crystal & symmetry & functional & remark & maximum zone-center phonon frequency (no LO-TO splitting) [cm^-1] \\
\hline
Ag$_{2}$In$_{8}$Ga & No. 12 & ML-DFT-r2SCAN & without LO-TO splitting & 166 \\